# Output of a DFT surrogate for known or invented materials (not first-principles results)

rhombohedral ScLuCO [R-3m] by ML-hybrid DFT (HSE06) => electronic permittivity 10
orthorhombic Ni2NbO5 [Pbcn] by ML-HSE06, on the structure from r²SCAN+U+rVV10 => electronic permittivity 5.8
Mn3Ir [I4/mmm] by ML-r²SCAN, quasi-harmonic to first order => mean linear thermal expansion at 300 K by r2SCAN 11 10⁻⁶/K
junction between In0.125Ga0.875N and In0.25Al0.75N (substrate: AlN(0001)) by ML-HSE06 + SOC (remark: this method failed a lab check) => electron barrier from the first layer into the second 0.4 eV
junction between In0.75Al0.25P and GaAs0.8125P0.1875 (substrate: InP(001)) by ML-HSE06 + SOC (remark: this method failed a lab check) => electron barrier from the first layer into the second -0.3 eV
rhombohedral MgCuSn2As4 [R3] by ML-DFT (r2SCAN) => plasma frequency 2.7 eV
junction between Si and Si0.46875Ge0.53125 (substrate: Si0.1875Ge0.8125(001)) by ML-HSE06 + SOC (remark: this method failed a lab check) => electron barrier from the first layer into the second 0.5 eV
Rh alloyed with Ru (T = 500 K) by ML-DFT (r2SCAN) => free energy of segregation to grain boundaries -0.1 eV
cubic SrCu3Hf4O12 [Im-3] by ML-r²SCAN+U => shear modulus 108 GPa
NaBi2GaO [P4/mmm], (211) surface by ML-DFT (r2SCAN) => work function 3.8 eV
orthorhombic Mg2Al2PN5 [Pmmn] by ML-r²SCAN+rVV10 => predicted band gap 3.3 eV
rhombohedral La3InO6 [R-3] by ML-HSE06, on the structure from r²SCAN+U => electronic permittivity 3.8
In0.5625Al0.3125Ga0.125P/In0.9375Al0.0625P on GaP0.625Sb0.375(001) by ML-HSE06 + SOC (remark: this method failed a lab check) => electron barrier from the first layer into the second -0.4 eV
CuSc3O5 [P21/c] by ML-DFT (r2SCAN) => predicted band gap 2.4 eV
Pt3Pd/ZrO2 gate stack, with 4.5 O/nm² at the interface by ML-DFT (r2SCAN) (remark: a learned potential made the glass; this method failed a lab check) => effective work function 5.9 eV
monoclinic lithium tetraselenophosphate (Li3PSe4) [Cm] by ML-DFT (r2SCAN) => mean linear thermal expansion at 300 K 21 ppm/K